Approximate values from a learned model for real and hypothetical materials.

monoclinic Li5AsO5 (space group C2/m, No. 12)
functional: ML-r²SCAN shifted to the HSE06 gap
double refraction at long wavelengths: 0.0265

monoclinic Ca2LaYGa2O8 (space group P21/c, No. 14)
functional: ML-r²SCAN shifted to the HSE06 gap
double refraction at long wavelengths: 0.032

Ba4Ga2Fe4Ni2I2O23 (space group P42nm)
functional: ML-r²SCAN shifted to the HSE06 gap
double refraction at long wavelengths: 0.069

triclinic Y4Zr3O12 (space group P-1, No. 2)
functional: ML-r²SCAN shifted to the HSE06 gap
double refraction at long wavelengths: 0.037

rhombohedral NaScTeSe (space group R3m, No. 160)
functional: ML-r²SCAN+rVV10 shifted to the HSE06 gap
double refraction at long wavelengths: 0.29

monoclinic BaP4O8 (space group C2/m, No. 12)
functional: ML-r²SCAN+U shifted to the HSE06 gap
double refraction at long wavelengths: 0.083

triclinic C26H28NiF2As4O10 (space group P-1, No. 2)
functional: ML-r²SCAN+rVV10 shifted to the HSE06 gap
double refraction at long wavelengths: 0.200

monoclinic Sr4BiO(PO4)3 (space group P21/m, No. 11)
functional: ML-r²SCAN shifted to the HSE06 gap
double refraction at long wavelengths: 0.031

TlLi2AsCl6 (space group R-3)
functional: ML-r²SCAN+U+rVV10 shifted to the HSE06 gap
double refraction at long wavelengths: 0.0167

triclinic C12H7Cl4NO2S (space group P-1, No. 2)
functional: ML-r²SCAN+rVV10 shifted to the HSE06 gap
double refraction at long wavelengths: 0.33

monoclinic HgHCl3 (space group P21/m, No. 11)
functional: ML-r²SCAN+rVV10 shifted to the HSE06 gap
double refraction at long wavelengths: 0.263

monoclinic Ca(HSeO4)2·H2O (space group P21/c, No. 14)
functional: ML-r²SCAN+rVV10 shifted to the HSE06 gap
double refraction at long wavelengths: 0.046

hexagonal CsMgI3 (space group P63/mmc, No. 194)
functional: ML-r²SCAN+rVV10 shifted to the HSE06 gap
double refraction at long wavelengths: 0.0092

monoclinic Cs2MoSe2F4 (space group C2/m, No. 12)
functional: ML-r²SCAN+rVV10 shifted to the HSE06 gap
double refraction at long wavelengths: 0.68

hexagonal K2NaTe2I (space group P63/mmc, No. 194)
functional: ML-r²SCAN+rVV10 shifted to the HSE06 gap
double refraction at long wavelengths: 0.45

CaLa3Fe2W3O18 (space group Cmc21)
functional: ML-r²SCAN+U shifted to the HSE06 gap
double refraction at long wavelengths: 0.134